Estimated by a model fitted to DFT

hexagonal WN(0001) on top of rock-salt PaAs(100) | ML-estimated r2SCAN+rVV10 | work of separation 4.03 J/m²
CuAu(101) on AlN(11−20) (wurtzite structure) | ML-estimated r2SCAN+rVV10 (remark: this method failed its lab check) | work of separation 1.75 J/m²
hexagonal Ta2GaC(0001) on top of orthorhombic CaBr2(010) | ML-estimated r2SCAN+rVV10 (remark: this method failed a lab check: work of separation) | work of separation 0.9 J/m²
I-42d CdGeAs2(100) on Fm-3m CrN(100) | ML-estimated r2SCAN+rVV10 | work of separation 0.98 J/m²
tetragonal Co2B(101) on top of cubic CeO2(111) | ML-estimated r2SCAN+rVV10 (remark: this method failed a lab check: work of separation) | work of separation 1.87 J/m²
hexagonal YB2(10-11) on top of tetragonal ZrS(001) | ML-estimated r2SCAN+rVV10 | work of separation 1.37 J/m²
Hf(0001)/Li-terminated γ-LiAlO2-structured LiAlO2(101) stack | ML-estimated r2SCAN+rVV10 (remark: this method failed a lab check: a work of adhesion's change between two substrates) | work of separation 1.46 J/m²
tetragonal PrOBr(001) on top of cubic C(100) | ML-estimated r2SCAN+rVV10 | work of separation 0.53 J/m²
hexagonal Nb2AlC(0001) on top of hexagonal Tb(10-11) | ML-estimated r2SCAN+rVV10 | work of separation 3 J/m²
Ti(0001)/Ta-terminated 211 MAX-structured Ta2AlC(0001) stack | ML-estimated r2SCAN+rVV10 (remark: this method has passed no lab check, and failed one on pairs that react) | work of separation 5.05 J/m²
cubic RuAl(100) on top of L10 MnPt(101) | ML-estimated r2SCAN+rVV10 | work of separation 4.61 J/m²
Fe(110)/TiO2-terminated cubic perovskite-structured BaTiO3(001) stack | ML-estimated r2SCAN+rVV10 (remark: this method failed a lab check: a work of adhesion's change between two substrates) | work of separation 2.1 J/m²